Estimated by a model fitted to DFT

CuAu(001)/HfIr3(111) interface / surrogate r2SCAN+rVV10 / work of separation per unit area: 4.1 J m⁻²